We used a machine-learned model to estimate what the named method would give for every value below; these are not calculations or measurements. Some random noise has been added.

When an extra hydrogen atom between lattice sites at the interface of TaC on Ge(110) (remark: an idealized interface) is treated with estimated r²SCAN, the segregation energy per dopant atom is -0.49 eV.
At the estimated r²SCAN level, the relaxed work of separation (cost per unit area of detaching the film, with the impurity on the more favourable face) for the interface between Au(001) and CaMoO4(001) containing fluorine at an areal density of 12.0 nm^-2 (remark: not checked against measurements) is 0.5 J/m2.
Estimated binding energy (neutral defects, isolated defects minus complex) for vanadium on B's site next to interstitial S in h-BN (P63/mmc) (estimated HSE): 5.18 eV.
Density functional theory with estimated HSE puts the binding energy (positive if they attract) (between neutral defects) for a pair made of substitutional Zn and Pd at an interstitial site in elemental silicon-I at 1.8 eV.
Note that the estimated r²SCAN relaxed work of separation (impurity left on the energetically preferred surface) for the K(110)-on-Ni2Si(100) interface carrying a sheet density of 1.0e15 nitrogen atoms per cm² (remark: not checked against measurements) is 1.01 J/m2.
Estimated relaxed work of separation for Cd(0001) in contact with V-terminated SrVO3(001) across an interface containing chlorine at a coverage of 1 ML (remark: not checked against measurements) (estimated r²SCAN): about 0.86 J/m2.
Next is the interface between Ag(111) and LaAlO3(10-14) containing 4.9 atoms of chlorine per square nanometre (remark: not checked against measurements), where estimated r²SCAN puts the relaxed film-substrate work of separation at 0.5 J/m2.
Estimated r²SCAN predicts the relaxed work of separation (impurity left on the energetically preferred surface) for NiAl(110) on Sc-terminated ScB2(11-21) with 0.50 ML of titanium where the two meet (remark: not checked against measurements) to be 3.0 J/m2.
Property: binding energy Eb (energy cost of separating the pair) for neutral pair from neutral constituents; system: the (Li_Si + Ni_i) complex in diamond cubic elemental silicon (Fd-3m); estimated HSE value: 2.3 eV.
For a system consisting of Ag in an interstitial position next to Nb replacing Ge in zinc-blende Si0.5Ge0.5 (F-43m, no. 216, modeled as an ordered alloy), the estimated HSE binding energy of the complex (> 0 is attractive) for neutral pair from neutral constituents is about 2.0 eV.
For the binding energy for the tellurium-on-Se substitution and one vanadium atom adsorbed on the sheet on neighbouring sites in ML MoSe2 (remark: all defects neutral), the estimated HSE value is -0.3 eV.
For reference, the estimated r2SCAN+rVV10 work of separation after relaxation for the Zr(0001)/Sc2O3(110) stack with chlorine impurities at 5.1e14 cm⁻² between the layers (remark: this method failed a lab check: a work of adhesion's change between two substrates) is 1.0 J/m2.
In this work, the total neutral-cluster binding energy for a vacancy decorated with four Ga on adjacent substitutional sites in diamond cubic Si (Fd-3m) at the estimated HSE level is 5.5 eV.
System: an interface holding chlorine at an areal density of 5.2 nm^-2 between Pt3Sn(111) and S-terminated Ti2SC(0001) (remark: not checked against measurements); functional: estimated r²SCAN; work of separation (relaxed separated slabs minus the joined interface, per unit area, with the impurity on its preferred side): 0.0 J/m2.
Estimated HSE predicts the trapping energy (energy released when the neutral cluster binds one more neutral interstitial) for diamond cubic silicon (Fd3̄m) containing an extra aluminum atom between lattice sites attached to a vacancy with four Sn on neighbouring lattice sites to be about 2.8 eV.
According to estimated HSE, the association energy (> 0 is attractive) for neutral pair from neutral constituents for Cl on As's site next to Sb on As's site in CuAu-I ordered InGaAs2 (P-4m2, an ordered alloy) equals about 0.7 eV.
Turning to Hf in an interstitial position complexed with Ni at the Si position in zincblende SiGe (F-43m, an ordered alloy), the estimated HSE Eb for neutral defects (isolated defects minus complex) amounts to about 2.36 eV.
At the estimated r²SCAN level, the interfacial dopant segregation energy for arsenic on a host lattice site at the interface that Si(110) forms with Cu3Se2 (remark: an idealized interface) is about -0.7 eV.
